Task: estimate the ML-r2SCAN+rVV10 result for Ca₃P₄ (Fdd2) (at 300 K).
Answer: median group velocity of heat-carrying phonons 3.36 km/s

Task: estimate the ML-r²SCAN result for Nd₃Si₂O₈Br (Pnma) (at 300 K).
Answer: median group velocity of heat-carrying phonons 2.62 km/s

Q: What does ML-r2SCAN+rVV10 give for Ba₅SeS₄ (C2/m) (at 300 K)?
A: The median group velocity of heat-carrying phonons is 2.04 km/s.

Q: What does ML-r²SCAN give for scheelite-type LiLuF₄ (at 300 K)?
A: The median group velocity of heat-carrying phonons is 2.38 km/s.